Machine-learning estimates for materials that may not exist.

## Mo(110) on C-ended Ti3AlC(111) (antiperovskite structure)
ML-r2SCAN+rVV10 results
remark: this method failed a lab check
wetting angle: 52 deg

## IrO2 (110)/Ir (111) interface
ML-r2SCAN+rVV10 results
remark: this method failed a lab check
wetting angle: 100 deg

## PbF2 (111)/Sn (100) interface
ML-r2SCAN+rVV10 results
remark: this method failed a lab check
wetting angle: 112 deg

## Si-terminated Ti3SiC2 (0001)/La (111) interface
ML-r2SCAN+rVV10 results
remark: this method failed a lab check
wetting angle: 0 deg

## Pt(001) on CeO2(111) (fluorite structure)
ML-r2SCAN+rVV10 results
remark: this method failed a lab check
wetting angle: 112 deg

## B-terminated TaB2 (0001)/Bi (0001) interface
ML-r2SCAN+rVV10 results
remark: this method failed a lab check
wetting angle: 0 deg

## Ta-terminated tungsten carbide-type TaN (10−11)/RuAl (110) interface
ML-r2SCAN+rVV10 results
remark: this method failed a lab check
wetting angle: 52 deg

## Ti-terminated TiB2 (0001)/La (001) interface
ML-r2SCAN+rVV10 results
remark: this method failed a lab check
wetting angle: 1 deg